- tetragonal Cu2ZnSiS4 in I-4: ML-r²SCAN electronic dielectric constant 6.81
- TiO(SO4) in Pna21: ML-HSE06 electronic dielectric constant 3.43
- tetragonal LiY(SeO4)2 in I-4: ML-PBE0 electronic dielectric constant 3.15
- monoclinic Cu2Ni2P3HO11 in Pc: ML-HSE06 electronic dielectric constant 3.11